ML estimates for known or invented materials

We ran ML-RPBE on the (10-12) surface of Ba5Y3O8 (P-3m1) and found that its energy of nitrogen adsorption with the revised Perdew–Burke–Ernzerhof (RPBE) functional is -0.24 eV.
We ran ML-HSE06 with spin–orbit coupling on the MgS/Zn0.5Hg0.5Se heterojunction, (001) orientation, at the in-plane lattice constant of GaAs (remark: this method failed a lab check) and found that its valence band lineup (MgS measured from Hg0.5Zn0.5Se) is -1.93 eV.
We ran an ML model of a learned potential on glassy Si0.71Al0.29O1.86 and found that its density is 2.31 g/cm^3.
We ran ML-r2SCAN+rVV10 on glassy zirconium boron yttrium oxynitride (Zr0.57B0.26Y0.17O1.046N0.492) (remark: a learned potential made the glass) and found that its tensile modulus is 124 GPa.
We ran ML-r2SCAN on glassy hafnium boron oxynitride (Hf0.72B0.28O0.762N0.732) (remark: a learned potential made the glass) and found that its zero-frequency dielectric constant is 19.7.
We ran an ML model of the study of a defect (r2SCAN+rVV10, against HSE06's band edges, with one trapped carrier's self-interaction removed) on gallium substituting for indium in InTeI (P2_1/c) (remark: further charges may be stable) and found that its formation energy of the defect with the Fermi level at mid-gap, under growth conditions that favour it is 0.15 eV.
We ran ML-r2SCAN, from the Fermi surface on Sr2VPtO6 (Fm-3m) and found that its mean plasma frequency is 2.82 eV.
When the (10-11) surface of NaZnBr3 (R-3) is calculated with ML-r2SCAN+rVV10, the γ_surf is 0.25 J m⁻².
We ran ML-r2SCAN on AuAg3Zn3V6Y4 (Pmmm) and found that its bulk modulus K is 88 GPa.
When HfCuO3 (P6_3) is calculated with ML-r2SCAN, the hole effective mass m_h* is 7.4 mₑ.
When Mg2Si21B6 (Fm-3m) is calculated with ML-r2SCAN, the E_form is 0.08 eV/atom.
We ran ML-r2SCAN and HSE06 on Nb6Si5Ir2Se6O18 (P-1) and found that its high-frequency dielectric constant is 5.97.
When the MgTe0.5S0.5/Ga0.9375Al0.0625Sb heterojunction, (110) orientation, at the in-plane lattice constant of InAs is calculated with ML-HSE06 with spin–orbit coupling (remark: this method failed a lab check), the valence band lineup (MgS0.5Te0.5 measured from Al0.0625Ga0.9375Sb) is -1.81 eV.
When sodium tetraselenophosphate (I-43m) is calculated with ML-r2SCAN, the high-frequency dielectric constant is 4.83.
When glassy silicon boron zirconium oxynitride (Si0.77B0.14Zr0.09O1.476N0.302) is calculated with ML-r2SCAN+rVV10 (remark: a learned potential made the glass), the tensile modulus is 81 GPa.
We ran ML-r2SCAN on Li2SrPbV2O8 (Pc) (remark: without LO-TO splitting) and found that its highest optical phonon frequency at Γ is 913 cm-1.
When AlHf4N2 (Cmcm) is calculated with ML-PBEsol, the predicted band-gap energy is 0.00 eV.
We ran ML-r2SCAN on the (100) surface of NaAlC (F-43m) and found that its ionisation energy is 2.35 eV.
We ran ML-r2SCAN+rVV10 with HSE06 band edges on Ca (111)/Li-terminated LiAlO2 (101) and found that its φ_Bn is 1.01 eV.
We ran ML-r2SCAN with HSE06 band edges on nitrogen substituting for selenium in PtSe (P4_2/mmc) (remark: further charges may be stable) and found that its charge-state transition level (1-/0) referenced to the VBM is 0.35 eV.
We ran ML-HSE06 on the (100) surface of LaScO3 (Pnma) (from the bulk band edges) and found that its ionisation energy is 6.93 eV.
When BAs (110) [F-43m] covered by ThTe (110) [Pm-3m] is calculated with ML-r2SCAN+rVV10 with HSE06 band edges (remark: this method failed a lab check), the φ_Bn is 1.34 eV.
When VAg3F6 (P2_1/c) is calculated with ML-r2SCAN and HSE06, the high-frequency dielectric constant is 2.83.
When amorphous Zr72Si25Hf3 oxide is calculated with ML-r2SCAN (remark: a learned potential made the glass), the zero-frequency dielectric constant is 17.2.
We ran ML-RPBE on the (061) surface of ZrTiMo6C8 (Cmcm) and found that its energy of nitrogen adsorption with the revised Perdew–Burke–Ernzerhof (RPBE) functional is -0.62 eV.
When glassy Si0.8Sc0.15La0.05Ox is calculated with ML-HSE06 (remark: a learned potential made the glass), the predicted gap with tail states is 5.83 eV.
When Rh4Sc4Sr3Ba9O24 (R-3c) is calculated with ML-r2SCAN (remark: without LO-TO splitting), the highest optical phonon frequency at Γ is 665 cm-1.
We ran ML-r2SCAN+rVV10 with HSE06 band edges on the ML PtS2/HfN (100) interface (remark: this method failed a lab check) and found that its φ_Bn is 1.04 eV.
We ran ML-r2SCAN+rVV10 on bilayer MnSb2Te4 (remark: this method failed a lab check) and found that its energy per unit area required to separate the layers is 0.314 J m⁻².
We ran ML-r2SCAN on V4YLa3O16 (C222) and found that its high-frequency dielectric constant is 3.94.
We ran ML-r2SCAN+U on Sn3AgCo3FeZnF27 (Cm) (remark: without LO-TO splitting) and found that its highest optical phonon frequency at Γ is 661 cm-1.
When glassy tantalum lanthanum titanium oxynitride (Ta0.65La0.25Ti0.1O1.6N0.4) is calculated with an ML model of a learned potential, the density is 6.09 g/cm^3.